Predictions of a model fitted to DFT for real and hypothetical materials (not first-principles results)

ML-DFT (r2SCAN) run on Rh₂PdZr₅ (I4/mcm) finished: DOS at EF = 1.0 per eV per atom
ML-hybrid DFT (HSE06) run on P₅Te₇At (Cm) finished: predicted minimum vertical gap between the valence and conduction bands = 1.0 eV
ML-DFT (r2SCAN) run on FeY₆As₂ (P6̄2m) finished: imaginary part of the interband dielectric function at 0.5 eV = 41
ML-DFT (r2SCAN) run on Hf12Mg6Sc3Al8Rh4 (Immm) finished: elastic stiffness C13 = 67 GPa
ML-DFT (r2SCAN) run on AgCu₂Sc₃ (P4/mmm) finished: d(log moment)/d(log volume) = 0.2
ML-r2SCAN+rVV10 run on InCa₂SbS₅ (Cmc2₁) finished: elastic stiffness C44 = 19 GPa
ML-DFT (r2SCAN) run on garnet-type Dy₂Ca₃Ge₃O₁₂ finished: κ_min = 1.3 W/mK
ML-DD-r2SCANH with spin-orbit coupling run on Cs2PbGe (I41/a) finished: difference between the lowest direct and fundamental band gaps (E_dir − Eg) in DD-r2SCANH = 0.04 eV
ML-DFT (r2SCAN) run on WNiSrO₆ (P3̄1c) finished: vibrational free energy F_vib at T = 200 K = 59 meV/atom
ML-DFT (r2SCAN) run on Rh2CoSi (I4/mmm) finished: ε1 at 633 nm = 6
ML-DFT (r2SCAN) run on Pt4Ni5Si (P-1) finished: mean ε2 over 800–2500 nm (interband only, no Drude term) = 55
ML-r2SCAN with spin–orbit coupling run on C₇H₆AsFO₂ (P1̄) finished: spin-splitting coefficient α for conduction electrons = 0.000 eV Å
ML-r2SCAN with HSE06 band edges run on NbCuCs₂S₄ (C2/c), missing Nb atom (V_{Nb}), in the growth that favours it most (remark: further charges may be stable) finished: formation energy (charge +1, Fermi level at VBM) = 0.6 eV
ML-r2SCAN+U and HSE06 run on Fe-langasite Fe₃Ba₃SbSi₂O₁₄ finished: max. longitudinal piezo coefficient e = 0.5 C/m²
ML-DFT (r2SCAN) run on Al₉Rh₂Zr₃ (Immm) finished: λ × ρ0 = 30 ×10⁻¹⁶ Ω m²
ML-r2SCAN+rVV10 with HSE06 band edges run on ZnCuAgSiTe₄ (I4̄), H interstitial (Hᵢ), in the growth that favours it most (remark: further charges may be stable) finished: formation energy (charge -1, Fermi level at VBM) = 2.1 eV